Approximate values from a learned model for real and hypothetical materials (not first-principles results):

* tetragonal Ag3CdBr5 in I4/mcm: ML-HSE estimated band gap 2.35 eV
* monoclinic Sn2GeO4 in P2_1: ML-r²SCAN+rVV10 formation enthalpy -1.61 eV/atom
* monoclinic ordered Mg0.25Zn0.75S in Pm, Ti atom occupying a Zn lattice site (TiZn): ML-HSE (remark: further charges may be stable) transition level ε(1+/0) measured from the VBM 2.18 eV
* Sr6Mg2Sb2Te5 in R-3m: ML-r²SCAN+rVV10 estimated band gap 1.51 eV
* tetragonal ZrVPd6 in P4/mmm: ML-r²SCAN estimated band gap 0.00 eV
* amorphous N67Zr18Mg15 oxide: ML-r²SCAN+rVV10 (remark: a learned potential made the glass) Young's modulus (Y) 50.5 GPa
* tetragonal Tc3Ge2Ir3 in P-4m2: ML-r²SCAN estimated band gap 0.00 eV
* orthorhombic KZnCuSi2Te8(001) slab in Pnma: ML-r²SCAN surface energy 0.11 J/m2
* cubic MgNbFeIr in F-43m, Mg and Nb on each other's sites, charge: 0: ML-r²SCAN swap energy ΔE_swap for two nearby atoms 0.48 eV
* monoclinic RaAgSeF(11-1) slab in Cm, from the bulk band edges: ML-HSE valence band maximum below the vacuum level 4.60 eV
* rhombohedral Ca3Pb(CO3)4 in R32, missing Pb atom (VPb), in the growth that favours it most: ML-r²SCAN with HSE06 band edges (remark: further charges may be stable) defect formation energy E^f for a mid-gap Fermi level -0.36 eV
* largely disordered LuPt on amorphous HfO2 with 4.5 O/nm² between them: ML-r²SCAN (remark: a learned potential made the glass; this method failed a lab check) effective workfunction Φ_eff 3.71 eV